Machine-learning estimates, not calculations

1. 4H-SiC, Mg occupying one Si site paired with N at an interstitial site at nearest-neighbour distance: ML-predicted HSE06 defect-pair binding energy for Mg_Si(-1) + N_i(+1) → Mg_Si–N_i(0) 2.12 eV
2. hexagonal La2O3, complex of a C atom occupying a La site and an extra, interstitial Cr atom: ML-HSE06 energy released by the reaction C_La(+1) + Cr_i(+4) → C_La–Cr_i(+5) 1.46 eV
3. zinc-blende GaAs in F-43m, O on As's site next to Ti on Ga's site: surrogate HSE06 (remark: shallow levels aren't counted) +2/+1 thermodynamic level (from VBM) 0.19 eV
4. anatase TiO2, Sr-on-Ti substitution and substitutional Mg on the Ti site side by side: estimated HSE06 charge-conserving binding energy for Mg_Ti(0) + Sr_Ti(0) → Mg_Ti–Sr_Ti(0) 0.91 eV
5. hexagonal BN, Ge at a site normally held by B next to one C atom in place of a host B atom: ML-predicted HSE06 binding energy (positive if they attract) (C_B(+1) + Ge_B(0) → C_B–Ge_B(+1)) 0.41 eV
6. monoclinic HfO2 in P21/c, Al_Hf substitution paired with lutetium at a hafnium site: ML-HSE06 (remark: shallow levels aren't counted) energy of the 0/-2 transition above the valence band top 1.43 eV
7. MgO in Fm-3m, Sn-on-Mg substitution and a vacancy left by a missing O atom side by side: ML-HSE06 (remark: shallow levels aren't counted) +3/+2 level, VBM-referenced 1.43 eV
8. ZnS, substitutional Al on the Zn sublattice diffusing with a Zn vacancy carrying total charge -1, zinc-blende: estimated r2SCAN migration barrier 1.62 eV
9. zinc-blende CdTe, first-neighbour pair formed by one Ag atom in place of a host Cd atom and the As-on-Te substitution: ML-predicted HSE06 (remark: shallow levels aren't counted) ε(0/-1) measured down from the conduction band edge 0.89 eV
10. silicon, 0 state of the interstitial W atom: ML-estimated HSE06 long-range migration barrier 2.05 eV
11. α-Al2O3, extra, interstitial F atom beside a C interstitial: surrogate HSE06 binding energy (positive if they attract) (between neutral defects) 3.42 eV
12. Si2N2O in Cmc21, Nb on interstitial sites with charge +2, orthorhombic: estimated r2SCAN diffusion barrier 0.87 eV
13. bixbyite In2O3, substitutional Si on the In sublattice beside an Ag atom occupying an In site: ML-HSE06 complex binding energy, Ag_In(+1) + Si_In(+1) → Ag_In–Si_In(+2) 0.51 eV
14. AlN in P63mc, +2 state of Mn in interstitial configuration, wurtzite: ML-HSE06 migration barrier 1.89 eV
15. ZrSiO4 in I41/amd, single Zr vacancy paired with Mn occupying one Zr site at nearest-neighbour distance: ML-HSE06 (remark: shallow levels aren't counted) transition level above valence band (-2/-3) 2.02 eV
16. wurtzite GaN, Te occupying one N site immediately neighbouring the Zr_Ga substitutional defect: ML-HSE06 energy lowering upon pairing, Te_N(+1) + Zr_Ga(+1) → Te_N–Zr_Ga(+2) -0.52 eV
17. SnO2, C_i carrying total charge +2, rutile: ML-predicted HSE06 migration barrier 1.24 eV
18. alpha-quartz SiO2 in P3221, F on O's site next to interstitial Li: ML-HSE06 complex binding energy, F_O(+1) + Li_i(+1) → F_O–Li_i(+2) -1.11 eV
19. YOF in R-3m, substitutional Na on the Y sublattice diffusing with a Y vacancy in the -5 charge state, rhombohedral: estimated r2SCAN activation energy for migration 2.63 eV
20. bulk 2H-WSe2, As on Se's site next to Re on W's site: ML-estimated HSE06 binding energy (positive if they attract) (between neutral defects) 1.45 eV
21. rhombohedral perovskite LaAlO3, Si_O-Ti_Al pair: ML-estimated HSE06 binding energy with pair and constituents neutral 1.47 eV
22. SiGe in F-43m, interstitial Cr atoms, q = +2, ordered zinc-blende: ML-predicted r2SCAN migration barrier 0.76 eV
23. 2H-MoS2, complex of a Ti atom occupying a Mo site and an extra, interstitial Mn atom: ML-predicted HSE06 binding energy of the neutral pair 3.38 eV
24. zinc-blende AlAs in F-43m, Li substituting for Al beside a Be atom occupying an Al site: ML-predicted HSE06 binding energy of the neutral pair 0.21 eV
25. c-BAs, Y on B's site next to interstitial As: ML-estimated HSE06 (remark: shallow levels aren't counted) depth of the +1/0 level below the CBM 1.09 eV
26. zinc-blende InP, nearest-neighbour pair of the Ga_In substitutional defect and Na at a site normally held by In: ML-estimated HSE06 charge-neutral pair binding energy 0.17 eV
27. ZnTe in F-43m, substitutional W on the Zn site directly beside a single C atom replacing Te: ML-estimated HSE06 binding energy (positive if they attract) (Fermi level at the conduction band's bottom) -0.08 eV
28. GeO2 in P3121, mobile interstitial As [+1], α-quartz: ML-r2SCAN migration enthalpy 0.82 eV
29. zinc-blende GaSb, La on Ga's site next to O on Sb's site: ML-HSE06 binding energy at E_F = the conduction band's bottom 1.2 eV
30. litharge-type SnO, Na on Sn's site next to S on O's site: ML-HSE06 binding energy of the -1 complex 0.02 eV
31. Hf0.5Zr0.5O2 in hafnia's polar orthorhombic form, with Hf and Zr in alternate (001) planes, As atom occupying a Zr site paired with a missing Zr atom: ML-HSE06 binding energy of the +1 complex 0.63 eV
32. β-Ga2O3 in C2/m, Mg_Ga-Co_i complex: ML-HSE06 binding energy for all-neutral constituents 4.01 eV